BaSi on an a-Al2O3 substrate
functional: ML-r²SCAN
remark: a learned potential made the glass; this method failed a lab check
WF_eff: 3.26 eV

PtW on an a-ZrO2 substrate, with 7 interfacial O atoms per nm²
functional: ML-r²SCAN
remark: a learned potential made the glass; this method failed a lab check
WF_eff: 5.26 eV

largely disordered Ni3Hf on an a-ZrO2 substrate
functional: ML-r²SCAN
remark: a learned potential made the glass; this method failed a lab check
WF_eff: 3.82 eV

Pd3Ti on an a-HfSiO4 substrate, with 2 interfacial O atoms per nm²
functional: ML-r²SCAN
remark: a learned potential made the glass; this method failed a lab check
WF_eff: 4.79 eV

crystalline Ni3Fe on an a-Al2O3 substrate
functional: ML-r²SCAN
remark: a learned potential made the glass; this method failed a lab check
WF_eff: 4.77 eV

Mo3Pb on an a-HfSiO4 substrate
functional: ML-r²SCAN
remark: a learned potential made the glass; this method failed a lab check
WF_eff: 4.36 eV

SiNb on amorphous HfO2
functional: ML-r²SCAN
remark: a learned potential made the glass; this method failed a lab check
WF_eff: 3.93 eV

Zr3Al on an a-Al2O3 substrate, with 2 interfacial O atoms per nm²
functional: ML-r²SCAN
remark: a learned potential made the glass; this method failed a lab check
WF_eff: 3.69 eV

NiHf on an a-Al2O3 substrate
functional: ML-r²SCAN
remark: a learned potential made the glass; this method failed a lab check
WF_eff: 3.74 eV

largely disordered Ni3Sr on amorphous ZrO2
functional: ML-r²SCAN
remark: a learned potential made the glass; this method failed a lab check
WF_eff: 3.60 eV

AlSn on an a-SiO2 substrate
functional: ML-r²SCAN
remark: a learned potential made the glass; this method failed a lab check
WF_eff: 4.19 eV

MnW on an a-HfO2 substrate
functional: ML-r²SCAN
remark: a learned potential made the glass; this method failed a lab check
WF_eff: 3.96 eV